Estimates for ideal, clean interfaces

ML-predicted r2SCAN+rVV10 run on Cu3PSe4(110) (Pmn21)/Cu3AsS4(110) (Pmn21) interface finished: work of separation = 0.66 J/m²
ML-predicted r2SCAN+rVV10 run on PtF4(010) (Fdd2)/Ta2O5(110) (C2/c) interface finished: work of separation = 0.89 J/m²
ML-predicted r2SCAN+rVV10 run on Bi2O2Se(103) (I4/mmm)/Li2O(111) (Fm-3m) interface finished: work of separation = 0.52 J/m²
ML-predicted r2SCAN+rVV10 run on MgTe(10-10) (P63mc)/PbSe(111) (Fm-3m) interface finished: work of separation = 0.66 J/m²
ML-predicted r2SCAN+rVV10 run on Ta2Ni(101) (I4/mcm)/Ir(100) (Fm-3m) interface finished: work of separation = 6.25 J/m²
ML-predicted r2SCAN+rVV10 run on Ir2Si(100) (Pnma)/PtS(101) (P42/mmc) interface (remark: this method failed a lab check: work of separation) finished: work of separation = 2.42 J/m²
ML-predicted r2SCAN+rVV10 run on Pb(001) on N-ended Ta2N(11−21) (ε-Fe2N structure) (remark: this method has passed no lab check, and failed one on pairs that react) finished: work of separation = 0.96 J/m²
ML-predicted r2SCAN+rVV10 run on SrTl(111) (Pm-3m)/Cu(100) (Fm-3m) interface finished: work of separation = 1.93 J/m²